a-Al₂₇Ga₃₂N₄₁ was studied in ML-DFT-r2SCAN (remark: a learned potential made the glass; the modulus is about 15% above a fully relaxed glass's), where its Young's modulus equals 162 GPa. Within ML-DFT-r2SCAN, Th₂Li₂O₅(100) (space group P2₁/c) is found to have an ionization energy of 5.25 eV. Within ML-DFT-r2SCAN, CdPb₃Se₄ (space group R-3m) (T/K = 300) is found to have an isotopically pure lattice thermal conductivity of 0.89 W/(m K). Ta4Nb2Zn3Pt6 (space group Immm) was studied in ML-DFT-r2SCAN, where its plasma frequency equals 4.19 eV.